amorphous Ge37Sb13Se50 by ML-HSE06 (remark: a learned potential made the glass) => predicted gap without tail states 1.72 eV